Properties predicted by machine learning for possibly hypothetical materials (not first-principles results)

PdC₁₀N₂H₁₀I₂ [C2/m] / ML-r2SCAN+rVV10, quasi-harmonic to first order / direction-averaged linear expansion coefficient α_L(300 K) computed with the r2SCAN functional 21.9 ×10⁻⁶ K⁻¹